Estimates for ideal, clean interfaces

crystal; theory; remark; W_sep [J m-2]
Nb5Si3(110) (I4/mcm) grown on Nb(110) (Im-3m); ML-predicted r2SCAN+rVV10; -; 4.1
Sc3InN(100) (Pm-3m) grown on Zr9S2(001) (I41/amd); ML-predicted r2SCAN+rVV10; -; 2.73
I-4 Cu2ZnGeTe4(100) on F-43m CdS(100); ML-predicted r2SCAN+rVV10; -; 1.46
Nb2Se(100) (C2/m) grown on LaN(100) (Fm-3m); ML-predicted r2SCAN+rVV10; this method failed a lab check: work of separation; 1.3